# Output of a DFT surrogate (not simulated directly)

Calculations on an isolated Si solute atom in fcc palladium with ML-r²SCAN yield a solution energy referenced to the solute's elemental chemical potential of -1.83 eV.
With ML-r²SCAN, we obtain for amorphous La51Al49 oxynitride with 18% N (remark: a learned potential made the glass) an estimated E_g including tail states of 3.00 eV.